README: all listed values are machine-learned estimates of what the stated method would give and should not be cited as calculations or measurements. Some random noise has been added.

Within ML-HSE06, the trap binding energy (last interstitial only, all species neutral, positive if trapped) for interstitial B attached to the vacancy-dopant cluster NV in Ge comes to about 4.5 eV.
The ML-HSE06 data give the pair stabilization energy (energy saved by combining two neutral defects into a neutral complex) for the first-neighbour pair formed by As occupying one Ge site and Mg occupying one Si site in SiGe, ordered as zinc blende (the real alloy is random) as about 1.67 eV.
Question: For a complex of a vacancy on the Ge sublattice and a single Mg atom replacing Si at nearest-neighbour separation in SiGe (F-43m) (remark: all defects neutral), what is the pairwise binding energy in ML-HSE06? Answer: about 1.79 eV.
Based on ML-HSE06, the incremental interstitial binding energy for an extra Sc atom between lattice sites attached to the Sb2V cluster in Si (Fd-3m) (remark: all defects neutral) is estimated at about 2.7 eV.
With ML-HSE06, the binding energy of the added interstitial for the Nb_i defect attached to a dopant-vacancy complex of composition Ga4V in germanium (remark: all defects neutral) is about 2.4 eV.
Applied to the Co_i defect immediately neighbouring one H atom in place of a host Si atom in silicon, ML-HSE06 gives the neutral-pair binding energy (positive when the pair is more stable than its separate neutral parts) as 3.47 eV.
For Al at a site normally held by Ge and the C-on-Ge substitution on neighbouring sites in germanium, we find the ML-HSE06 pair binding strength (energy by which the neutral pair lies below its separate neutral constituents) to be 0.4 eV.
For one Na atom in place of a host Ge atom and Re substituting for Ge in adjacent positions in the SiGe, ordered as zinc blende (the real alloy is random) lattice, we find the ML-HSE06 association energy (energy released on pairing, with all species neutral) to be 1.2 eV.
Q: What is the ML-HSE06 pair binding energy (neutral charge states, negative if unbound) for the nearest-neighbour configuration of the Zr interstitial and Nb on the Si sublattice in silicon? A: 1.82 eV.
System: the dopant-decorated vacancy SnGa2V in silicon; functional: ML-HSE06; cluster binding energy (isolated neutral vacancy and dopants minus the neutral cluster): 3.6 eV.
For the nearest-neighbour pair of the N_Ge substitutional defect and Ni on a host lattice site in germanium, the ML-HSE06 complex binding energy (sum of the two neutral formation energies minus that of the neutral pair) is about 1.2 eV.
Going by ML-HSE06, the association energy (energy released on pairing, with all species neutral) for the nearest-neighbour pair of a vacancy left by a missing Si atom and a single Br atom replacing Si in SiGe should be 2.40 eV.
Evaluating the neutral-interstitial binding energy for a single Na interstitial added to a vacancy decorated with one Sb on adjacent substitutional sites in silicon with ML-HSE06 gives 2.10 eV.
For Ga at a site normally held by Si as a nearest neighbour of La on the Si sublattice in SiGe (F-43m), the ML-HSE06 pair binding strength (energy by which the neutral pair lies below its separate neutral constituents) is 0.2 eV.
For a single Bi2V defect in silicon after capturing one Ag atom in an interstitial position, ML-HSE06 gives the attachment energy (one extra neutral interstitial joining a neutral cluster, positive if bound) as about 3.23 eV.
For interstitial Al and Zn occupying one Si site side by side in SiGe, the neutral-pair binding energy expected from ML-HSE06 is 2.6 eV.
